* RbCeSe2 (space group R-3m): ML-r²SCAN+rVV10 me* in the ab plane 13.2 m₀
* BaAgIn (space group P2₁3, no. 198): ML-DFT (r2SCAN) imaginary part of the interband dielectric function at 3 eV 7.12
* Fm-3m ZrN(100) on C2/m Nb2Se(100): ML-r²SCAN+rVV10 Φ(ZrN) − Φ(Nb₂Se) -1.83 eV
* BeMgSi₂P₄ (space group I-4, no. 82), (001) surface plane, from the bulk band edges: ML-hybrid DFT (HSE06) CBM depth below vacuum 4.18 eV
* Sr₂InAlO₅ (space group P2₁, no. 4), 300 K: ML-r²SCAN+rVV10 percentage contribution of four-phonon processes to the scattering of heat-carrying phonons 12.0
* La₂GdNi₂MoC₆ (space group C2/m, no. 12): ML-DFT (r2SCAN) elastic stiffness C11 248 GPa
* Zn₁₂ZrSi₅O₂₄ (space group P1, no. 1): ML-r²SCANh predicted smallest valence-to-conduction band separation at the same k-point 4.24 eV
* Pnnm Bi₂O₂S(021) deposited on I-42d CuGaS₂(101): ML-r²SCAN+rVV10 minimum distance across the interface d_min 1.88 Å
* Mg₂SnS₄ (space group Pca2₁, no. 29), 300 K: ML-DFT (r2SCAN) κ-weighted median phonon speed 2.47 km/s
* GaIn(PO₄)₂ (space group C2/m, no. 12): ML-hybrid DFT (HSE06) net magnetic moment μ 0.000 μB/atom
* Cu₂Se₃ (space group P-4m2, no. 115): ML-r²SCAN+rVV10 650 nm reflectance 45.6 %
* marcasite-type chromium diantimonide: ML-DFT (r2SCAN) θD (from mean phonon frequency) 279 K
* Y2Be3Ag2 (space group C2/m): ML-DFT (r2SCAN) T_Debye 324 K
* Mn₃V₄Pd₃ (space group Imm2, no. 44): ML-DFT (r2SCAN) Debye sound velocity vD 3.00 km/s
* Ba₂NiIrPd₄ (space group Amm2, no. 38): ML-DFT (r2SCAN) resistivity–mean free path product along the best axis 19.0 ×10⁻¹⁶ Ω m²
* La₄Ir₃Cu (space group P4/mmm, no. 123): ML-DFT (r2SCAN) localised surface plasmon Q factor (−ε1/ε2) for 633 nm light 0.04
* SrMgNi₂Ga₄ (space group R-3m, no. 166): ML-DFT (r2SCAN) ωp,min 2.27 eV
* Zn₆H₈N₄O₆Se₂ (space group C2/c, no. 15): ML-r²SCAN+rVV10 mass per unit volume 3.80 g/cm^3
* CuPdO₂(SO₃) (space group Pbcm, no. 57): ML-DFT (r2SCAN) valence-band density-of-states effective mass 4.8 m₀
* MnPd₅Ga₆ (space group Pm, no. 6): ML-DFT (r2SCAN) shear sound velocity 2.06 km/s
* Zr₆Mg₂₃C (space group Cm, no. 8): ML-DFT (r2SCAN) Poisson ratio (ν) 0.261
* R-3c IrF₃(10-11) deposited on I-42d MgGeP₂(001): ML-r²SCAN+rVV10 interface dipole Δ 1.94 eV
* Ca₃MgO₄ (space group Cmmm, no. 65), point defect N_{O}: ML-hybrid DFT (HSE06) (remark: further charges may be stable) (0/1−) CTL below the CBM 3.23 eV
* Ba₂Ir₂Ga₂O (space group C2/m, no. 12): ML-DFT (r2SCAN) mean imaginary part of the interband dielectric function from 800 to 2500 nm 19.4